Estimates, from a fitted model

For each compound: ML-estimated ΔH_f [eV/atom]; ML-estimated melting point [K]; ML-estimated modulus of compression [gigapascals]
Bi2 Fe1, 0.13, 827, 61
ordered Rb$_{0.5}$Na$_{0.5}$F, -2.92, 1042, 35.4
ZnSn3, -0.03, 511, 48.3
hafnium monohydride (HfH), -0.45, 1629, 125
Cl1 Cu1 O3, -0.28, 500, 25.6
S7 Ta1 Y3 (Fm$\bar{3}$m, no. 225), -1.96, 1807, 72
Br1 Co1, -0.48, 899, 23.3
samarium trihydride (SmH$_3$), -0.61, 1346, 78
PCl5 (C2/m), -0.75, 256, 7.6
B2 O2 S1, -1.89, 561, 13.5
Al1 F1 O4 Sn1 Sr1 (C2/c, no. 15), -3.00, 1971, 109
Be1 Sb2, -0.04, 1008, 57
Na3 Nb1 O8, -1.57, 946, 43.6
Cr$_{0.963}$Mn$_{0.107}$O (P4/nmm, no. 129), -1.92, 1962, 159
Bi2 S5 Sn2, -0.44, 1002, 42.0
Ho1 O4 Sb1, -2.70, 2058, 167
Al1 V2 (P4$_2$/mnm, no. 136), -0.20, 1748, 146
disilicon carbide (Si$_2$C), -0.13, 2069, 171
Eu4 Hg3 O9, -2.37, 1705, 108
Mn3Si2Se10, -0.57, 1059, 36.7
Ce$_{0.84}$La$_{0.16}$, -0.06, 822, 20.8
Rb2SCl6, -1.18, 759, 16.0
Br1 F2 O1 Tl1, -1.15, 540, 28.0
Cr2 La1, 0.15, 1282, 68
Al1 In2 S4 Te2 Tl3, -0.62, 998, 27.9
H4NaTm, -0.50, 973, 41.1
Fe0.92Co0.08O (Fm-3m), -1.44, 1598, 160
Ga1 Y2, -0.56, 1540, 60
Ta3Pb (Pm-3n), 0.02, 1991, 168
I3 O19 Rb9 W1 Zn1, -1.52, 1011, 39.4
Br6 Cs2 Re1, -1.27, 908, 12.8
Ta$_{1.7}$Ti$_{6.3}$O$_{0.02}$, -0.03, 1741, 114